Estimated by a model fitted to DFT

{"compound": "Ge-I", "system": "monovacancy adjacent to an iron interstitial defect", "method": "estimated HSE", "binding energy (positive if they attract) (Fermi level at the valence band's top) [eV]": 1.48}
{"compound": "HfZrO4", "space_group": "Pc, No. 7", "system": "magnesium-on-zirconium substitution adjacent to a manganese interstitial defect, alloy in an ordered configuration", "method": "estimated HSE", "binding energy (positive if they attract) (Mg_Zr(-2) + Mn_i(+4) → Mg_Zr–Mn_i(+2)) [eV]": 2.67}
{"compound": "alpha-quartz SiO2", "system": "rhenium-on-silicon substitution adjacent to a sulfur-on-oxygen substitution", "method": "ML-predicted HSE", "binding energy (positive if they attract) (between neutral defects) [eV]": 0.81}
{"compound": "sinoite (Si2N2O)", "system": "selenium-on-nitrogen substitution adjacent to a hydrogen interstitial defect", "method": "ML-predicted HSE", "binding energy (positive if they attract) (Se_N(+1) + H_i(+1) → Se_N–H_i(+2)) [eV]": -0.7}
{"compound": "rutile SnO2", "space_group": "P42/mnm", "system": "Si on Sn's site next to Si on Sn's site", "method": "surrogate HSE", "binding energy (positive if they attract) (Si_Sn(0) + Si_Sn(+1) → Si_Sn–Si_Sn(+1)) [eV]": 0.7}
{"compound": "wurtzite AlN", "space_group": "P63mc", "system": "Sb on Al's site next to Te on N's site", "method": "ML-predicted HSE", "binding energy (positive if they attract) (Sb_Al(-1) + Te_N(0) → Sb_Al–Te_N(-1)) [eV]": 2.17}
{"compound": "β-SiC", "system": "phosphorus-on-carbon substitution adjacent to a missing silicon atom", "method": "ML-HSE", "binding energy (positive if they attract) (P_C(+1) + v_Si(-1) + e⁻ → P_C–v_Si(-1)) [eV]": 2.92}
{"compound": "hexagonal La2O3", "space_group": "P-3m1, No. 164", "system": "lithium-on-lanthanum substitution adjacent to an yttrium-on-lanthanum substitution", "method": "ML-estimated HSE", "binding energy (positive if they attract) (Li_La(-2) + Y_La(0) → Li_La–Y_La(-2)) [eV]": 0.15}
{"compound": "diamond cubic Si", "space_group": "Fd-3m, No. 227", "system": "hydrogen interstitial defect adjacent to a vanadium interstitial defect", "method": "ML-predicted HSE", "binding energy (positive if they attract) (between neutral defects) [eV]": 2.19}
{"compound": "wurtzite GaN", "system": "fluorine-on-nitrogen substitution adjacent to a gallium self-interstitial", "method": "ML-HSE", "binding energy (positive if they attract) (F_N(+2) + Ga_i(+3) → F_N–Ga_i(+5)) [eV]": -2.47}
{"compound": "monoclinic ZrO2", "system": "arsenic-on-oxygen substitution adjacent to a gallium-on-zirconium substitution", "method": "ML-HSE", "binding energy (positive if they attract) (between neutral defects) [eV]": 3.3}
{"compound": "HfO2", "space_group": "Pca21, No. 29", "system": "aluminum-on-hafnium substitution adjacent to an iron-on-hafnium substitution", "method": "estimated HSE", "binding energy (positive if they attract) (between neutral defects) [eV]": 0.58}
{"compound": "rutile TiO2", "system": "gallium-on-titanium substitution adjacent to a strontium-on-titanium substitution", "method": "surrogate HSE", "binding energy (positive if they attract) (Ga_Ti(-1) + Sr_Ti(-2) → Ga_Ti–Sr_Ti(-3)) [eV]": -0.01}
{"compound": "diamond (C)", "system": "ruthenium-vacancy complex", "method": "ML-predicted HSE", "binding energy (positive if they attract) (Ru_C(+1) + v_C(0) → Ru_C–v_C(+1)) [eV]": 9.15}
{"compound": "zinc-blende InP", "space_group": "F-43m", "system": "N on P's site next to a vacancy of In", "method": "ML-HSE", "binding energy (positive if they attract) (N_P(0) + v_In(-2) → N_P–v_In(-2)) [eV]": 0.39}
{"compound": "beta-Si3N4", "system": "aluminum-on-silicon substitution adjacent to a zirconium-on-silicon substitution", "method": "surrogate HSE", "binding energy (positive if they attract) (Al_Si(0) + Zr_Si(0) → Al_Si–Zr_Si(0)) [eV]": 0.07}